Machine-learning estimates, not calculations

{"compound": "LiTaO3", "space_group": "R3c", "system": "Ca migration by the interstitial mechanism, rhombohedral, charge +2", "method": "ML-estimated HSE06", "migration barrier [eV]": 2.04}
{"compound": "4H-SiC", "system": "diffusion of interstitial phosphorus, q = +5", "method": "estimated HSE06", "migration barrier [eV]": 2.85}
{"compound": "θ-Al₂O₃", "system": "diffusion of interstitial nitrogen, q = +3", "method": "surrogate r2SCAN", "migration barrier [eV]": 1.16}
{"compound": "rhombohedral YOF", "system": "diffusion of interstitial hafnium, q = +2", "method": "ML-estimated r2SCAN", "migration barrier [eV]": 1.8}
{"compound": "Sc2O3", "space_group": "Ia-3", "system": "Re migration by the interstitial mechanism, bixbyite, charge +1", "method": "ML-predicted r2SCAN", "migration barrier [eV]": 2.45}
{"compound": "tetragonal SnO", "system": "diffusion of interstitial iron, q = +2", "method": "ML-r2SCAN", "migration barrier [eV]": 0.66}
{"compound": "rock-salt MgO", "system": "diffusion of interstitial gold, q = +3", "method": "ML-predicted r2SCAN", "migration barrier [eV]": 1.79}
{"compound": "TiO2", "space_group": "P42/mnm", "system": "F migration by the interstitial mechanism, rutile, charge -1", "method": "ML-estimated r2SCAN", "migration barrier [eV]": 0.48}
{"compound": "fluorite-type CaF₂", "system": "diffusion of interstitial arsenic, q = +3", "method": "ML-HSE06", "migration barrier [eV]": 1.9}
{"compound": "C", "space_group": "Fd-3m", "system": "B migration by the interstitial mechanism, diamond-cubic, charge +3", "method": "estimated HSE06", "migration barrier [eV]": 1.3}
{"compound": "rock-salt TiN", "system": "diffusion of the Cl_{N}-V_{N} complex", "method": "ML-estimated r2SCAN", "migration barrier [eV]": 3.75}
{"compound": "monoclinic HfO₂", "system": "diffusion of interstitial iron, q = +3", "method": "ML-predicted r2SCAN", "migration barrier [eV]": 3.3}
{"compound": "zinc-blende AlAs", "system": "diffusion of interstitial gallium, q = +1", "method": "surrogate r2SCAN", "migration barrier [eV]": 1.17}
{"compound": "ZnSe", "space_group": "F-43m", "system": "Ru migration by the interstitial mechanism, zinc-blende, charge +1", "method": "ML-estimated r2SCAN", "migration barrier [eV]": 0.78}
{"compound": "α-quartz SiO₂", "system": "diffusion of interstitial niobium, q = +3", "method": "ML-HSE06", "migration barrier [eV]": 0.7}
{"compound": "wurtzite BeO", "system": "diffusion of the Ge_{Be}-V_{Be} complex, q = 0", "method": "ML-estimated HSE06", "migration barrier [eV]": 2.38}